compound & symmetry & system & functional & remark & result \\
\hline
PdSTl & Pnma & - & ML-r2SCAN & - & predicted band-gap energy 0.0 eV \\
CoS$_2$(100)/Cu$_2$ZnSiTe$_4$(001) interface & - & - & ML-r²SCAN+rVV10 with HSE06 band edges & this method failed a lab check & n-type Schottky barrier height 0.7 eV \\
Sr3Ca2Y2FeGe5 & P-6m2 & (0001) surface & ML-r2SCAN & - & workfunction 2.2 eV \\
YRh$_2$/AlGaN$_2$(10-10) & - & - & ML-r2SCAN & - & interface energy per unit area 1.0 J m⁻² \\
Zr4TaZnIn3Fe & P4mm & - & ML-PBEsol & - & shear modulus μ 50 GPa \\
Hf & P63/mmc & dilute Ir solute & ML-r2SCAN & - & heat of solution ΔH$_{sol}$ from the pure element -0.4 eV \\
Ta11Sn8 & Pnma & (100) surface & ML-RPBE & - & S adsorption energy (RPBE) -2.7 eV \\
Sr5Si3 & I4/mcm & (001) surface & ML-r2SCAN & - & workfunction 3.6 eV \\
largely disordered Ru$_3$Lu in contact with a-Al$_2$O$_3$ & - & - & ML-r2SCAN & a learned potential made the glass & work of adhesion W$_{ad}$ for rigid separation 3.7 J m⁻² \\
ScSb3Au4S8 & P-421m & - & ML-r²SCAN+rVV10 & without LO-TO splitting & maximum zone-center phonon frequency (no LO-TO splitting) 384 cm^-1 \\
N$_8$Na$_3$Ni$_2$Sr$_2$Ta$_3$ & C2 & - & ML-r2SCAN & - & shear modulus μ 31 GPa \\
VNi2Rh & Pmmn & - & ML-r2SCAN & - & plasma frequency 2.7 eV \\
Hg$_{0.3125}$Zn$_{0.6875}$Se$_{0.875}$Te$_{0.125}$/Zn$_x$Mg$_{1-x}$Te (x = 0.5625) interface on a (001) ZnTe substrate & - & - & ML-HSE06 + spin-orbit coupling & this method failed a lab check & barrier height for holes going from Hg$_{0.3125}$Zn$_{0.6875}$Se$_{0.875}$Te$_{0.125}$ to Zn$_{0.5625}$Mg$_{0.4375}$Te 0.0 eV \\
amorphous Fe79P17W4 & - & - & ML-r2SCAN & a learned potential made the glass & energy of formation 0.0 eV per atom \\
AsInTe & Pnma & pair of As_Te and Te_As antisite defects, charge: 0 & ML-r²SCAN+rVV10 & - & antisite pair formation energy (nearby sites) 0.4 eV \\
Ta2Ir3Si2 & R-3m & neutral Ta vacancy, Ta-rich & ML-r2SCAN & - & energy of formation 2.0 eV \\
NaBeAs & P4/nmm & - & ML-G0W0 with spin-orbit coupling & - & predicted band-gap energy 2.3 eV \\
Al6Zn2Si6O23 & P21212 & - & ML-HSE06 with spin-orbit coupling where it matters, over all directions & - & average electron effective mass 0.5 m₀ \\
NbO$_8$SmTaTm & P2/c & absolute temperature 300 K & ML-r2SCAN & - & isotopically pure κ$_{ph}$ 3.0 W m-1 K-1 \\
B$_2$FO$_6$Sr$_2$Yb & Cmm2 & - & ML-r2SCAN & - & predicted band-gap energy 0.8 eV \\
Nb$_2$C(201) deposited on BaSnO$_3$(100) & - & - & ML-r²SCAN+rVV10 & this method failed a lab check & ideal work of separation 3.4 J m⁻² \\
Rb4Se5S5 & Pna21 & neutral Se vacancy, Se-rich & ML-r²SCAN+rVV10 & - & energy of formation 0.5 eV \\
C8H6N2O4 & C2221 & - & ML-r²SCAN+rVV10 & - & valence-band hole effective mass 5 m₀ \\
AsBeIn$_3$Se$_4$ & P1 & - & ML-r²SCAN+rVV10 & - & average electron effective mass 0.16 m₀ \\
Cu4Ni3Ag2Pd3 & P1 & - & ML-r2SCAN & - & predicted band-gap energy 0.0 eV \\
amorphous Si49La44Hf7 oxide & - & - & ML-r2SCAN & a learned potential made the glass & predicted band gap (tail states included) 4.5 eV \\
TiO$_2$(100) [P4$_2$/mnm] deposited on Si$_2$N$_2$O(110), fit 2 & - & - & ML-r²SCAN+rVV10 & this method failed a lab check & ideal work of separation 1.6 J m⁻² \\
AgGaLi$_2$O$_3$ & P2$_1$/c & - & ML-r2SCAN & - & average electron effective mass 0.6 m₀ \\
Be$_2$N$_2$Sr & I4/mcm & lithium atom occupying a strontium lattice site (Li$_{Sr}$) & ML-HSE06 & further charges may be stable & ε(+1/0) − E$_v$ 0.0 eV \\
yttrium manganese indium telluride YMnInTe3 & #63 & - & ML-r²SCAN+rVV10 & - & average electron effective mass 1.5 m₀ \\
Bi$_2$Sr$_2$Te$_5$ & P-3m1 & lead atom occupying a bismuth lattice site (Pb$_{Bi}$) & ML-HSE06 & further charges may be stable & ε(+1/0) − E$_v$ 0.1 eV \\
a-SiO$_2$-La$_2$O$_3$-Al$_2$O$_3$ (molar ratio 65.8:26.2:8.1) & - & - & an ML model of a learned potential & - & density ρ 4.1 g/cm³ \\